Surrogate-model predictions

Pnnm Zr2Se(010) on I41/amd TbVO4(100)
functional: ML-estimated r²SCAN+rVV10
remark: this method failed a lab check: work of separation
interfacial work of separation: 2 J/m²

hexagonal MgB2(10-11)/orthorhombic BaAg2(112) interface
functional: ML-estimated r²SCAN+rVV10
interfacial work of separation: 1.5 J/m²

Pm-3m SrTl(100) on F-43m CdS(110)
functional: ML-estimated r²SCAN+rVV10
remark: this method failed a lab check: work of separation
interfacial work of separation: 1.2 J/m²

cubic Co2FeSi(110)/tetragonal YSi2(103) interface
functional: ML-estimated r²SCAN+rVV10
interfacial work of separation: 2.9 J/m²

rhombohedral ScCl3(0001)/cubic PbTe(100) interface
functional: ML-estimated r²SCAN+rVV10
interfacial work of separation: 0.2 J/m²

tetragonal WSi2(110)/rhombohedral KErS2(10-14) interface
functional: ML-estimated r²SCAN+rVV10
remark: this method failed a lab check: work of separation
interfacial work of separation: 1.1 J/m²

orthorhombic PbZrO3(100)/monoclinic As2S3(010) interface
functional: ML-estimated r²SCAN+rVV10
interfacial work of separation: 0.5 J/m²

hexagonal Ho(10-11)/cubic GdSb(100) interface
functional: ML-estimated r²SCAN+rVV10
interfacial work of separation: 2.1 J/m²

orthorhombic Pd3Te2(010)/cubic Rh2P(110) interface
functional: ML-estimated r²SCAN+rVV10
interfacial work of separation: 2.3 J/m²

Fm-3m Co2MnAl(111) on C2/m Ni3Sn4(20-1)
functional: ML-estimated r²SCAN+rVV10
interfacial work of separation: 3.5 J/m²

Pm-3n Nb3Ge(110) on I41/a SrWO4(112)
functional: ML-estimated r²SCAN+rVV10
remark: this method failed a lab check: work of separation
interfacial work of separation: 1.6 J/m²

cubic Nb3Pt(110)/rhombohedral MoB2(01-12) interface
functional: ML-estimated r²SCAN+rVV10
interfacial work of separation: 5.3 J/m²